Estimates for ideal, clean interfaces

{"compound": "Fd-3m ZrW2(110)/Fd-3m Si(110)", "method": "surrogate r2SCAN+rVV10", "remark": "this method failed a lab check: work of separation", "interface separation energy [J m-2]": 4.73}
{"compound": "Immm K2PtS2(011)/Fd-3m C(100)", "method": "surrogate r2SCAN+rVV10", "interface separation energy [J m-2]": 0.76}
{"compound": "P6/mmm YB2(11-20)/P21/c Ca3WO6(010)", "method": "surrogate r2SCAN+rVV10", "remark": "this method failed a lab check: work of separation", "interface separation energy [J m-2]": 2.41}
{"compound": "I4/mcm W5Si3(100) on Pm-3n Mo3Ga(100)", "method": "surrogate r2SCAN+rVV10", "interface separation energy [J m-2]": 4.14}
{"compound": "RuAl(110) on top of Li2CO3(001) (zabuyelite type)", "method": "surrogate r2SCAN+rVV10", "remark": "this method failed a lab check: a work of adhesion's change between two substrates", "work of interfacial separation per unit area [J m-2]": 0.39}
{"compound": "R3m NiS(10-11)/Fm-3m Ag(100)", "method": "surrogate r2SCAN+rVV10", "interface separation energy [J m-2]": 1.46}
{"compound": "P63/mmc WB2(0001)/Pm-3m ZrIr3(100)", "method": "surrogate r2SCAN+rVV10", "interface separation energy [J m-2]": 6.31}
{"compound": "P63/mmc Re(10-10)/Pnnm CaCl2(100)", "method": "surrogate r2SCAN+rVV10", "remark": "this method failed a lab check: work of separation", "interface separation energy [J m-2]": 0.68}
{"compound": "Ir(111) on LiF(110) (rock salt structure)", "method": "surrogate r2SCAN+rVV10", "remark": "this method failed a lab check: a work of adhesion's change between two substrates", "work of interfacial separation per unit area [J m-2]": 0.63}
{"compound": "Ce(111) on top of La-ended La2SiO5(010) (X1 oxyorthosilicate type)", "method": "surrogate r2SCAN+rVV10", "remark": "this method failed a lab check: a work of adhesion's change between two substrates", "work of interfacial separation per unit area [J m-2]": 1.42}
{"compound": "I4/mcm V5Si3(110) on I-4 Ni3P(101)", "method": "surrogate r2SCAN+rVV10", "interface separation energy [J m-2]": 4.15}
{"compound": "P63/mmc Os(10-10)/I-42d CdSiAs2(110)", "method": "surrogate r2SCAN+rVV10", "remark": "this method failed a lab check: work of separation", "interface separation energy [J m-2]": 2.93}